Machine-learning estimates, not calculations

Within ML-predicted r²SCAN, N migration by the interstitial mechanism in SiC (P63mc) (4H, charge +3) is found to have a migration barrier of 1.49 eV.
Within ML-estimated r²SCAN, Te migration by the vacancy mechanism in TiO2 (I41/amd) (anatase, on O's site, paired with a vacancy of O, charge +2) is found to have a migration barrier of 2.41 eV.